Surrogate-model predictions

monoclinic HfO2, interstitial Mn with a single W atom replacing Hf as its nearest neighbour | ML-estimated HSE06 | energy lowering upon pairing, W_Hf(+2) + Mn_i(+1) → W_Hf–Mn_i(+3) 0.09 eV